Machine-learning estimates, not calculations

1. body-centered cubic W(100)/LaCuO2(11-20): estimated r2SCAN+rVV10 (remark: this method failed a lab check: work of separation) work of separation 2.38 J/m²
2. Immm V3B4(001) on F-43m BAs(110): estimated r2SCAN+rVV10 (remark: this method failed a lab check: work of separation) work of separation 2.95 J/m²
3. Fe(100)/rhombohedral Ga2O3(01-12): estimated r2SCAN+rVV10 (remark: this method failed a lab check: work of separation) work of separation 1.89 J/m²
4. CsAu(110)/HfSe3(10-1): estimated r2SCAN+rVV10 work of separation 0.49 J/m²
5. P42/n Zr3Si(100) on Pm-3m LaSn3(100): estimated r2SCAN+rVV10 work of separation 2.66 J/m²
6. Pm-3m TbZn(110) on Im-3m W(111): estimated r2SCAN+rVV10 work of separation 3.67 J/m²
7. Hf5Te4(110)/ZrSi2(001): estimated r2SCAN+rVV10 work of separation 1.96 J/m²
8. HfSi(210)/Cr3C2(001): estimated r2SCAN+rVV10 work of separation 3.73 J/m²